Read every value below as a machine-learned estimate of what the stated method would give, not as a calculation or measurement. Some random noise has been added.

Checked the ML-estimated r2SCAN minimum segregation energy (interface minus semiconductor interior, at the most favourable site) for substitutional N at the junction of ScRh and Si(001) (remark: an idealized interface) and got -3.1 eV.
Q: What is the ML-estimated r2SCAN segregation energy (final minus initial energy as the dopant leaves the semiconductor interior for the best interface site) for the Ca (fcc)/Si(001) heterointerface hosting As on a host lattice site (remark: an idealized interface)? A: -1.7 eV.
For the Al interstitial at the interface of Ge(001) with an overlayer of Zr (remark: an idealized interface), ML-estimated r2SCAN gives the best-site segregation energy as about -2.93 eV.
ML-estimated r2SCAN interfacial segregation energy for Zn on the Si sublattice at the junction of Pt (fcc) and Si(001) (remark: an idealized interface): -1.5 eV.
